Surrogate-model predictions

surrogate r2SCAN+rVV10 predicts that hexagonal MoTe2 (0001) covered by pyrochlore Bi2Ru2O7 (111) (remark: this method failed a lab check: work of separation) has a work of separation W_sep of 0.59 J/m2.
surrogate r2SCAN+rVV10 gives hexagonal Sc2O2S (0001) covered by orthorhombic SrSi6N8 (010) a work of separation W_sep of 2.14 J/m2.
surrogate r2SCAN+rVV10 gives orthorhombic BaPd (010) covered by orthorhombic Ni2Si (001) a work of separation W_sep of 1.62 J/m2.
surrogate r2SCAN+rVV10 gives orthorhombic CaSO4 (001) covered by orthorhombic RuP2 (010) a work of separation W_sep of 0.26 J/m2.
surrogate r2SCAN+rVV10 gives monoclinic PbTi3O7 (100) covered by FeB-type ZrGe (001) (remark: this method failed a lab check: work of separation) a work of separation W_sep of 1.26 J/m2.
surrogate r2SCAN+rVV10 gives cubic YH2 (111) covered by hexagonal Tb (10-11) a work of separation W_sep of 1.8 J/m2.
surrogate r2SCAN+rVV10 predicts that trigonal BaMg2As2 (10-11) covered by monoclinic TaSb2 (20-1) (remark: this method failed a lab check: work of separation) has a work of separation W_sep of 0.66 J/m2.
surrogate r2SCAN+rVV10 gives Re (0001)/Sr-terminated SrZrO3 (101) (orthorhombic perovskite structure) (remark: this method failed a lab check: a work of adhesion's change between two substrates) a work of separation W_sep of 1.05 J/m2.
surrogate r2SCAN+rVV10 predicts that orthorhombic ThSe2 (101) covered by cubic ScSb (100) (remark: this method failed a lab check: work of separation) has a work of separation W_sep of 0.5 J/m2.
surrogate r2SCAN+rVV10 predicts that P-4m2 HgCdTe2(001) [zincblende (100)] on I4/mmm Sr4P2O(001) has a work of separation W_sep of 0.78 J/m2.
surrogate r2SCAN+rVV10 predicts that hexagonal NbN (10-10) covered by cubic ScAl3 (110) has a work of separation W_sep of 2.77 J/m2.
surrogate r2SCAN+rVV10 predicts that cubic CaS (100) covered by tetragonal CaO2 (001) has a work of separation W_sep of 0.5 J/m2.
surrogate r2SCAN+rVV10 predicts that Cmc21 Bi2SiO5(100) on F-43m ZnS(100) has a work of separation W_sep of 1.7 J/m2.
surrogate r2SCAN+rVV10 predicts that Fm-3m NdSe(100) on P213 FeSi(100) (remark: this method failed a lab check: work of separation) has a work of separation W_sep of 2.69 J/m2.
surrogate r2SCAN+rVV10 predicts that hexagonal YGa2 (10-11) covered by body-centered cubic V (100) has a work of separation W_sep of 3.03 J/m2.
surrogate r2SCAN+rVV10 predicts that I41md NbAs(103) on P-3m1 BaMg2P2(0001) (remark: this method failed a lab check: work of separation) has a work of separation W_sep of 1.07 J/m2.